# Predictions of a model fitted to DFT (not calculations)

ML-r²SCAN with hybrid band edges predicts that a-Ga0.8Zr0.2O1.6 in contact with Si (remark: a learned potential made the glass; this method failed a lab check) has a CBO (Ga0.8Zr0.2O1.6 minus Si) of -0.04 eV.

ML-r²SCAN with hybrid band edges predicts that a-CuCaO2 in contact with GaN (remark: a learned potential made the glass; this method failed a lab check) has a CBO (CuCaO2 minus GaN) of 0.71 eV.

ML-r²SCAN with hybrid band edges predicts that a-SrO in contact with GaP (remark: a learned potential made the glass; this method failed a lab check) has a CBO (SrO minus GaP) of 0.49 eV.

ML-r²SCAN with hybrid band edges predicts that a-LaScO3 in contact with In2AsP (remark: a learned potential made the glass; this method failed a lab check) has a CBO (LaScO3 minus In2AsP) of 2.98 eV.

ML-r²SCAN with hybrid band edges predicts that a-Al0.6Si0.4O0.38N0.88 in contact with 1L MoS2 (remark: a learned potential made the glass; this method failed a lab check) has a CBO (Al0.6Si0.4O0.38N0.88 minus MoS2) of 1.83 eV.

ML-r²SCAN with hybrid band edges predicts that a-Dy0.7Ga0.3O1.5 in contact with 1L MoS2 (remark: a learned potential made the glass; this method failed a lab check; 4f levels left out) has a CBO (Dy0.7Ga0.3O1.5 minus MoS2) of 2.78 eV.

ML-r²SCAN with hybrid band edges gives a-Y0.7Zn0.3O1.35 in contact with GaN (remark: a learned potential made the glass; this method failed a lab check) a CBO (Y0.7Zn0.3O1.35 minus GaN) of 0.82 eV.

ML-r²SCAN with hybrid band edges gives a-La0.7Er0.3O1.5 in contact with Ge7Sn (remark: a learned potential made the glass; this method failed a lab check; 4f levels left out) a CBO (La0.7Er0.3O1.5 minus Ge7Sn) of 3.12 eV.

ML-r²SCAN with hybrid band edges predicts that a-AlO0.33N0.78 in contact with Si (remark: a learned potential made the glass; this method failed a lab check) has a CBO (Al1O0.33N0.78 minus Si) of 0.99 eV.

ML-r²SCAN with hybrid band edges gives amorphous La2O3 on Ga2AsP (remark: a learned potential made the glass; this method failed a lab check) a CBO (La2O3 minus Ga2AsP) of 1.48 eV.

ML-r²SCAN with hybrid band edges predicts that a-Sm0.6La0.4O1.5 in contact with SiGe (remark: a learned potential made the glass; this method failed a lab check; 4f levels left out) has a CBO (Sm0.6La0.4O1.5 minus SiGe) of 1.98 eV.

ML-r²SCAN with hybrid band edges predicts that a-Sn0.8Ti0.2O2 in contact with GaN (remark: a learned potential made the glass; this method failed a lab check) has a CBO (Sn0.8Ti0.2O2 minus GaN) of -0.62 eV.